| crystal | space group | functional | result |
|---|---|---|---|
| Sr2CaCu2HgO6 | P4/mmm | ML-r²SCAN shifted to the HSE06 gap | predicted onset above band gap 0.795 eV |
| BaPt2 intermetallic | P6/mmm | ML-r2SCAN | Poisson ratio 0.335 |
| CaTl4O6 | Cmcm | ML-r2SCAN | volume 15.5 Å³ per atom |
| FeAlTiO5 (iron aluminum titanium oxide) | C2/m | ML-r²SCAN+U shifted to the HSE06 gap | refractive index at long wavelengths 2.09 |
| RbZnTe2 (rubidium zinc telluride) | P4/mbm | ML-r²SCAN+rVV10 | electron mass (in the ab plane) 0.88 m_e |
| AlInP2(100) [zincblende (110)]/AgInTe2(110) interface | - | ML-r²SCAN+rVV10 | interface dipole 0.22 eV |
| Ca3AlN3 (calcium aluminum nitride) | P63/m | ML-r2SCAN | vibrational free energy (50 K) 63.0 meV/atom |
| ZrTi2Pt4Sb4 (zirconium titanium platinum antimonide) | I-42m | ML-r²SCAN with spin–orbit coupling | valence spin splitting coefficient α 0.1089 eV Å |